Machine-learning estimates, not calculations

We ran ML-predicted HSE06 on the 1NN complex of Pt occupying one Si site with Ga on the C sublattice in 4H-SiC and found that its binding energy (positive if they attract) (Ga_C(+1) + Pt_Si(0) → Ga_C–Pt_Si(+1)) is 1.72 eV. When Ru interstitial in the +3 charge state in ZnO [P63mc] (wurtzite) is calculated with ML-predicted HSE06, the activation energy for migration is 1.38 eV. We ran surrogate HSE06 on the As_N-Sc_Al complex in wurtzite AlN [P63mc] and found that its binding energy of the complex formed via As_N(+1) + Sc_Al(0) → As_N–Sc_Al(+1) is 0.17 eV. When Ca on Sn's site next to interstitial Na in rutile SnO2 is calculated with ML-estimated HSE06 (remark: shallow levels aren't counted), the ε(+1/0) above the valence band maximum is 0.56 eV. We ran ML-predicted HSE06 on Be on Si's site next to Ga on Si's site in quartz (SiO2) [P3221] (remark: shallow levels aren't counted) and found that its (+1/0) level measured from the valence band maximum is 0.27 eV. We ran ML-predicted HSE06 on a Cl atom at an interstitial site beside B replacing a Si atom in Si-I and found that its Fermi-level-dependent binding energy at the conduction band's bottom is 0.7 eV. When the nearest-neighbour configuration of substitutional Ga on the In site and substitutional Mn on the In site in bixbyite In2O3 is calculated with ML-estimated HSE06 (remark: shallow levels aren't counted), the +2/+1 level relative to the VBM is 0.55 eV. We ran ML-predicted r2SCAN on H(i) with charge -1 in Ga2O3 [C2/m] (β-phase) and found that its migration enthalpy is 1 eV. When interstitial Sn with charge +1 in SiGe [F-43m] (ordered zinc-blende) is calculated with surrogate r2SCAN, the migration barrier is 1.31 eV. When S migration by the vacancy mechanism in CoSi2 [Fm-3m] (fluorite-type, on Si's site, paired with a vacancy of Si) is calculated with ML-estimated r2SCAN, the migration barrier is 2.12 eV. When Lu on Hf's site next to interstitial Cu in polar orthorhombic HfO2 is calculated with ML-estimated HSE06, the binding energy with the Fermi level at mid-gap is 0.31 eV. When S migration by the vacancy mechanism in GeO2 [P42/mnm] (rutile, on O's site, paired with a vacancy of O, charge +2) is calculated with ML-estimated HSE06, the migration barrier is 2.62 eV.